crystal, space group, functional, d(log moment)/d(log volume)
triclinic zinc palladium iron oxide (ZnPd2FeO6), "P1, no. 1", ML-r2SCAN, 0.09
orthorhombic niobium iron cobalt selenide (NbFe2CoSe2), "Pmc21, no. 26", ML-r2SCAN, 0.69
ScFeCoSi2, I-4m2, ML-r2SCAN, 8.93
tetragonal zinc gallium nickel oxide (ZnGa6Ni2O12), "I41/a, no. 88", ML-r2SCAN+U, 0.00